Surrogate-model predictions for possibly hypothetical materials:

With ML-r²SCAN+rVV10, we obtain for an orthorhombic Bi2O2S(021)/hexagonal BN(0001) stack a shortest nearest-neighbour distance across the interface of 3.1 Å.

With ML-r²SCAN+rVV10, we obtain for a cubic TmAu(110)/tetragonal Ni3P(101) stack, lattice match 2 a shortest nearest-neighbour distance across the interface of 2.4 Å.

With ML-r²SCAN+rVV10, we obtain for P-3m1 Sb2Te(0001) on P63/mmc Hf(10-10) a shortest nearest-neighbour distance across the interface of 2.8 Å.

Calculations on a stannite-type Cu2CdGeTe4(110)/monoclinic BiVO4(010) stack with ML-r²SCAN+rVV10 yield a shortest nearest-neighbour distance across the interface of 2.0 Å.

With ML-r²SCAN+rVV10, we obtain for a cubic HfRu(110)/rhombohedral PdCoO2(01-12) stack a shortest nearest-neighbour distance across the interface of 2.1 Å.

With ML-r²SCAN+rVV10, we obtain for a face-centered cubic Pb(110)/rhombohedral RhF3(0001) stack a shortest nearest-neighbour distance across the interface of 2.3 Å.

Calculations on an inverse perovskite Ti3InN(100)/tetragonal Ca4As2O(001) stack with ML-r²SCAN+rVV10 yield a shortest nearest-neighbour distance across the interface of 2.6 Å.

With ML-r²SCAN+rVV10, we obtain for a cubic CoSi2(110)/tetragonal WSi2(001) stack a shortest nearest-neighbour distance across the interface of 2.2 Å.

Calculations on an α-Li2O(111)/tetragonal SrWO4(101) stack with ML-r²SCAN+rVV10 yield a shortest nearest-neighbour distance across the interface of 1.9 Å.

With ML-r²SCAN+rVV10, we obtain for a rhombohedral LiPb(10-11)/rutile-type IrO2(101) stack, lattice match 4 a shortest nearest-neighbour distance across the interface of 1.9 Å.

With ML-r²SCAN+rVV10, we obtain for P63/mmc Cr2AlC(0001) on P-3m1 PtS2(0001) a shortest nearest-neighbour distance across the interface of 2.2 Å.

Calculations on F-43m ZnS(110) on Fm-3m SrO(100) with ML-r²SCAN+rVV10 yield a shortest nearest-neighbour distance across the interface of 1.9 Å.

Calculations on an orthorhombic GeF2(011)/cubic ZnS(110) stack with ML-r²SCAN+rVV10 yield a shortest nearest-neighbour distance across the interface of 2.0 Å.

With ML-r²SCAN+rVV10, we obtain for an α-Tl(10-11)/orthorhombic TiSi(110) stack a shortest nearest-neighbour distance across the interface of 2.8 Å.

Calculations on P63/mcm Zr5Ge3(10-10) on F-43m BN(110) with ML-r²SCAN+rVV10 yield a shortest nearest-neighbour distance across the interface of 2.2 Å.

Calculations on P63/mmc NiAs(10-10) on Ia-3 Sc2O3(110) with ML-r²SCAN+rVV10 yield a shortest nearest-neighbour distance across the interface of 1.8 Å.

With ML-r²SCAN+rVV10, we obtain for a hexagonal MoC(10-11)/hexagonal AcBr3(10-11) stack a shortest nearest-neighbour distance across the interface of 2.6 Å.

With ML-r²SCAN+rVV10, we obtain for R-3m CuGaO2(01-12) on Fm-3m CaO(100) a shortest nearest-neighbour distance across the interface of 2.0 Å.

With ML-r²SCAN+rVV10, we obtain for R-3m RbYS2(11-20) on F-43m AlAs(110) a shortest nearest-neighbour distance across the interface of 2.3 Å.

With ML-r²SCAN+rVV10, we obtain for a cubic Rb2PbCl6(111)/γ-Ca2GeO4(101) stack a shortest nearest-neighbour distance across the interface of 2.7 Å.

With ML-r²SCAN+rVV10, we obtain for I4/mmm Ca4Sb2O(001) on I-42m V3S(110) a shortest nearest-neighbour distance across the interface of 2.7 Å.

With ML-r²SCAN+rVV10, we obtain for a cubic NaCl(110)/chalcopyrite-type CuPN2(100) stack, lattice match 3 a shortest nearest-neighbour distance across the interface of 2.2 Å.

Calculations on Fm-3m Co2FeSi(111) on R-3m PtCoO2(0001) with ML-r²SCAN+rVV10 yield a shortest nearest-neighbour distance across the interface of 2.4 Å.

With ML-r²SCAN+rVV10, we obtain for Fm-3m K2Te(110) on I-42d CuGaSe2(110) a shortest nearest-neighbour distance across the interface of 2.6 Å.

With ML-r²SCAN+rVV10, we obtain for an orthorhombic V6Si5(010)/monoclinic ScTaO4(010) stack a shortest nearest-neighbour distance across the interface of 1.9 Å.

With ML-r²SCAN+rVV10, we obtain for a body-centered cubic Na(110)/orthorhombic Nb2B3(010) stack a shortest nearest-neighbour distance across the interface of 2.9 Å.

With ML-r²SCAN+rVV10, we obtain for P4/ncc Sr3SiO5(101) on Fm-3m MgO(100) a shortest nearest-neighbour distance across the interface of 2.0 Å.

Calculations on Cmcm CrB(010) on Fm-3m GeTe(110) with ML-r²SCAN+rVV10 yield a shortest nearest-neighbour distance across the interface of 2.3 Å.

With ML-r²SCAN+rVV10, we obtain for a cubic Ir(110)/cubic InP(111)B stack a shortest nearest-neighbour distance across the interface of 2.3 Å.

With ML-r²SCAN+rVV10, we obtain for Im-3m Li(100) on Fm-3m LaP(100) a shortest nearest-neighbour distance across the interface of 2.4 Å.

Calculations on P6/mmm YB2(10-10) on P63/mmc Nb2GaC(0001) with ML-r²SCAN+rVV10 yield a shortest nearest-neighbour distance across the interface of 2.2 Å.

With ML-r²SCAN+rVV10, we obtain for a trigonal GeO2(10-10)/wurtzite-stannite Cu2HgSiS4(010) stack a shortest nearest-neighbour distance across the interface of 2.0 Å.